Machine-learning estimates (not first-principles results)

Calculations on Na2PtO3 [Fddd] with ML-DFT (r2SCAN) yield a specific heat capacity at constant volume cV (T = 298 K) of 0.403 J/(g K).

With ML-DFT (r2SCAN), we obtain for Er3Al5O12 [Ia-3d] a specific heat capacity at constant volume cV (T = 298 K) of 0.420 J/(g K).